Surrogate-model predictions

ruthenium dioxide (100) with a FeNi3(110) overlayer by surrogate r²SCAN+rVV10 => separation work 3.15 J/m²
P63/mmc Co(0001) on Pnma AlO2H(100) by surrogate r²SCAN+rVV10 (remark: this method failed a lab check: work of separation) => separation work 0.52 J/m²
cubic zinc sulfide (110) with a lanthanum hafnate (110) overlayer by surrogate r²SCAN+rVV10 => separation work 0.79 J/m²
N-terminated tantalum nitride (10−12) (tungsten carbide structure) covered by platinum(001) by surrogate r²SCAN+rVV10 (remark: this method has passed no lab check, and failed one on pairs that react) => ideal work of separation (W_sep) 2.64 J/m²
copper tungsten sulfide (001) with a LaMg(100) overlayer by surrogate r²SCAN+rVV10 (remark: this method failed a lab check: work of separation) => separation work 2.02 J/m²
P6422 TaSi2(0001) on I-42m Cu2CdGeSe4(001) by surrogate r²SCAN+rVV10 (remark: this method failed a lab check: work of separation) => separation work 1.5 J/m²
rhodium monotelluride (10-10) with a ruthenium(10-10) overlayer by surrogate r²SCAN+rVV10 => separation work 2.39 J/m²
SrMg(100) with a HfMo2(100) overlayer by surrogate r²SCAN+rVV10 => separation work 2.85 J/m²
titanium monosilicide (210) (FeB structure) covered by lead(001) by surrogate r²SCAN+rVV10 (remark: this method has passed no lab check, and failed one on pairs that react) => ideal work of separation (W_sep) 1.13 J/m²
P-3m1 Sc2C(0001) on Ibam SiS2(100) by surrogate r²SCAN+rVV10 (remark: this method failed a lab check: work of separation) => separation work 1.42 J/m²
Al(111) on HfN(110) (rock salt structure) by surrogate r²SCAN+rVV10 (remark: this method has passed no lab check, and failed one on pairs that react) => ideal work of separation (W_sep) 3.23 J/m²
CaAgAs(10-10) with a lanthanum fluoride selenide (10-12) overlayer by surrogate r²SCAN+rVV10 => separation work 1.28 J/m²
Ba4As2O(001) with a RbDyO2(10-14) overlayer by surrogate r²SCAN+rVV10 => separation work 0.67 J/m²
P63/mmc C(0001) on I4/mmm OsAl2(101) by surrogate r²SCAN+rVV10 (remark: this method failed a lab check: work of separation) => separation work 0.45 J/m²
hafnium disilicide (010) with an YCu5(10-10) overlayer by surrogate r²SCAN+rVV10 => separation work 3.35 J/m²
ruthenium diboride (110) with a pentavanadium trisilicide (110) overlayer by surrogate r²SCAN+rVV10 => separation work 4.88 J/m²